Learned estimates of DFT results for known or invented materials (not simulated directly)

## Cd2SiTe4 (space group I-42m, #121), Sb atom occupying a Te lattice site (Sb_Te)
ML-r2SCAN+rVV10 with HSE06 band edges results
remark: further charges may be stable
donor level (+/0) above E_v: 0.3 eV

## ordered Ba0.2Ca0.8O (space group C2/m, #12), native O interstitial (O_i)
ML-r2SCAN with HSE06 band edges results
remark: further charges may be stable
donor level (+/0) above E_v: 0.4 eV

## GaP (space group F-43m, #216), Si atom occupying a Ga lattice site (Si_Ga)
ML-r2SCAN with HSE06 band edges results
remark: further charges may be stable
donor level (+/0) above E_v: 2.2 eV

## Sc2Si2O7 (space group Fd-3m, #227), Zr atom occupying a Sc lattice site (Zr_Sc)
ML-r2SCAN with HSE06 band edges results
remark: further charges may be stable
donor level (+/0) above E_v: 4.7 eV

## CaTe2O5 (space group P2_1/c, #14), La atom occupying a Ca lattice site (La_Ca)
ML-r2SCAN with HSE06 band edges results
remark: further charges may be stable
donor level (+/0) above E_v: 3.5 eV

## Sb2Te2S (space group R-3m, #166), F atom occupying a S lattice site (F_S)
ML-DD-RSH-CAM results
remark: further charges may be stable
donor level (+/0) above E_v: 0.4 eV

## CaTiN2 (space group Pna2_1, #33), native N interstitial (N_i)
ML-hybrid DFT (HSE06) results
remark: further charges may be stable
donor level (+/0) above E_v: 0.9 eV

## AgMg2InTe4 (space group I-42m, #121), Eu atom occupying an Ag lattice site (Eu_Ag)
ML-r2SCAN+rVV10 with HSE06 band edges results
remark: further charges may be stable
donor level (+/0) above E_v: 1.9 eV